Approximate values: calculated results with some random noise added.

Q: What is the approximate dielectric-dependent hybrid with spin–orbit coupling conduction band offset of CaHf₀.₇₅Sn₀.₂₅O₃ with respect to Ca₀.₅Pb₀.₅SnO₃ for a Ca₀.₅Pb₀.₅SnO₃/CaHf₀.₇₅Sn₀.₂₅O₃ heterostructure on a (001) CaHf₀.₇₅Sn₀.₂₅O₃ substrate (remark: this method failed a lab check: barrier for electrons)? A: 2.1 eV.
Here the conduction band offset of In₀.₁₈₇₅Al₀.₅₆₂₅Ga₀.₂₅As with respect to Al₀.₈₇₅Ga₀.₁₂₅As for an AlGaAs (Al fraction 0.875)/In₀.₁₈₇₅Al₀.₅₆₂₅Ga₀.₂₅As heterostructure on a (001) Al₀.₈₇₅Ga₀.₁₂₅As substrate is given by approximate HSE06 with spin–orbit coupling as about 0.12 eV.
The approximate HSE06 with spin–orbit coupling conduction band offset of Al₀.₁₈₇₅Ga₀.₈₁₂₅Sb with respect to Al₀.₃₇₅Ga₀.₆₂₅Sb for an AlGaSb (Al fraction 0.375)/AlGaSb (Al fraction 0.1875) heterostructure on a (001) GaSb substrate is about -0.14 eV.
We consider Ge/Si0.34375Ge0.65625 on Si0.03125Ge0.96875(001), for which the approximate HSE06 with spin–orbit coupling conduction band offset of Si₀.₃₄₃₇₅Ge₀.₆₅₆₂₅ with respect to Ge is about -0.48 eV.
The approximate HSE06 with spin–orbit coupling functional places the conduction band offset of GaAs₀.₀₆₂₅Sb₀.₉₃₇₅ with respect to Al₀.₆₈₇₅Ga₀.₃₁₂₅Sb for an AlGaSb (Al fraction 0.6875)/GaAsSb (Sb fraction 0.9375) heterostructure on a (001) GaSb substrate at -0.59 eV.
Within the approximate HSE06 with spin–orbit coupling approximation, the conduction band offset of ZnSe₀.₁₈₇₅Te₀.₈₁₂₅ with respect to Cd₀.₈₇₅Mg₀.₁₂₅Se for a CdMgSe (Cd fraction 0.875)/ZnSeTe (Te fraction 0.8125) heterostructure on a (001) ZnTe substrate takes the value 1.19 eV.
Using approximate HSE06 with spin–orbit coupling, we find that the conduction band offset of In₀.₉₃₇₅Ga₀.₀₆₂₅P with respect to In₀.₄₃₇₅Ga₀.₅₆₂₅As for an InGaAs (In fraction 0.4375)/InGaP (In fraction 0.9375) heterostructure on a (001) InP substrate is 0.36 eV.
In this work, the conduction band offset of Si₀.₅Ge₀.₅ with respect to Si₀.₉₆₈₇₅Sn₀.₀₃₁₂₅ for a SiSn (Sn fraction 0.03125)/SiGe (Ge fraction 0.5) heterostructure on a (001) Si substrate at the approximate HSE06 with spin–orbit coupling level is about 0.0 eV.
Approximate HSE06 with spin–orbit coupling conduction band offset of In₀.₆₂₅Ga₀.₃₇₅P with respect to Al₀.₅₆₂₅Ga₀.₄₃₇₅As for an AlGaAs (Al fraction 0.5625)/InGaP (In fraction 0.625) heterostructure on a (001) GaAs substrate: -0.22 eV.
The conduction band offset of CaSnO₃ with respect to KTaO₃ that approximate dielectric-dependent hybrid with spin–orbit coupling assigns to a KTaO₃/CaSnO₃ heterostructure on a (001) SrTiO₃ substrate (remark: this method failed a lab check: barrier for electrons) is about 0.9 eV.
For reference, the approximate HSE06 with spin–orbit coupling conduction band offset of In₀.₁₂₅Ga₀.₈₇₅As with respect to In₀.₀₆₂₅Al₀.₉₃₇₅As for an InAlAs (In fraction 0.0625)/InGaAs (In fraction 0.125) heterostructure on a (110) GaAs substrate is -0.3 eV.
The table lists the approximate HSE06 with spin–orbit coupling conduction band offset of AlAs₀.₀₆₂₅Sb₀.₉₃₇₅ with respect to Al₀.₁₈₇₅Ga₀.₈₁₂₅Sb for an AlGaSb (Al fraction 0.1875)/AlAsSb (Sb fraction 0.9375) heterostructure on a (001) GaSb substrate as about 0.21 eV.
Modelling an AlGaP (Al fraction 0.5625)/AlAsP (P fraction 0.5) heterostructure on a (001) In₀.₀₆₂₅Al₀.₉₃₇₅P substrate with approximate HSE06 with spin–orbit coupling, one finds that the conduction band offset of AlAs₀.₅P₀.₅ with respect to Al₀.₅₆₂₅Ga₀.₄₃₇₅P is about -0.04 eV.
Checked the approximate HSE06 with spin–orbit coupling conduction band offset of Hg₀.₁₂₅Mg₀.₈₇₅S₀.₉₃₇₅Te₀.₀₆₂₅ with respect to Hg₀.₂₅Zn₀.₂₅Mg₀.₅S for a Hg₀.₂₅Zn₀.₂₅Mg₀.₅S/Hg₀.₁₂₅Mg₀.₈₇₅S₀.₉₃₇₅Te₀.₀₆₂₅ heterostructure on a (001) GaAs substrate and got about 0.1 eV.
When Cd0.6875Mg0.3125S0.625Te0.375/GaSb on ZnTe(110) (remark: this method failed a lab check: barrier for electrons) is treated with approximate HSE06 with spin–orbit coupling, the conduction band offset of GaSb with respect to Cd₀.₆₈₇₅Mg₀.₃₁₂₅S₀.₆₂₅Te₀.₃₇₅ is about 0.4 eV.
For reference, the approximate dielectric-dependent hybrid with spin–orbit coupling conduction band offset of KTaO₃ with respect to BaTiO₃ for a BaTiO₃/KTaO₃ heterostructure on a (001) BaTiO₃ substrate (remark: this method failed a lab check: barrier for electrons) is about 0.2 eV.
In approximate HSE06 with spin–orbit coupling, the conduction band offset of In₀.₈₁₂₅Ga₀.₁₈₇₅As₀.₆₈₇₅Sb₀.₃₁₂₅ with respect to In₀.₂₅Al₀.₇₅Sb associated with an InAlSb (In fraction 0.25)/In₀.₈₁₂₅Ga₀.₁₈₇₅As₀.₆₈₇₅Sb₀.₃₁₂₅ heterostructure on a (001) AlSb substrate is about -1.31 eV.
Next is MgS0.875Te0.125/Cd0.625Mg0.375Se on InP(001), where approximate HSE06 with spin–orbit coupling puts the conduction band offset of Cd₀.₆₂₅Mg₀.₃₇₅Se with respect to MgS₀.₈₇₅Te₀.₁₂₅ at about -1.20 eV.
